# A fitted model's guesses for real and hypothetical materials (not simulated directly)

Crystal  Functional  Interface dipole [eV]
CaCl2(100)/Si3Ge(110) [diamond structure (100)], coincidence cell 2  ML-r2SCAN+rVV10  0.5
AlN(11-20)/tetragonal ZrO2(100)  ML-r2SCAN+rVV10  1.4
As2Se3(010)/hexagonal CuI(10-10)  ML-r2SCAN+rVV10  -0.6
ScF3(110)/GaP(110), coincidence cell 2  ML-r2SCAN+rVV10  1.1
SrH2(100)/ZrS3(001)  ML-r2SCAN+rVV10  0.0
Fm-3m K2PdCl6(100) on Fm-3m CaF2(111)  ML-r2SCAN+rVV10  -0.5
YAg(100)/CaTa4O11(11-20)  ML-r2SCAN+rVV10  -0.6
Ca(100)/CaPdF6(01-12)  ML-r2SCAN+rVV10  -3.2
Xe(100)/ZnF2(100), coincidence cell 2  ML-r2SCAN+rVV10  -0.2
R-3m BaTiF6(01-12) on R3m ZrCl2(0001)  ML-r2SCAN+rVV10  0.4
MgAl2Se4(0001)/GeAsSe(001)  ML-r2SCAN+rVV10  -0.1
Ag2BaS2(0001)/CuInSe2(110)  ML-r2SCAN+rVV10  -0.5
P-3m1 La2O2S(01-11) on I-42d MgGeP2(100)  ML-r2SCAN+rVV10  -1.5
Cmcm ZrSi(001) on Immm Sr2PdO3(001)  ML-r2SCAN+rVV10  1.3
I-42d AgAlSe2(101) on P63mc ZnO(10-10)  ML-r2SCAN+rVV10  0.6
AlP(110)/monoclinic ZrO2(110)  ML-r2SCAN+rVV10  2.1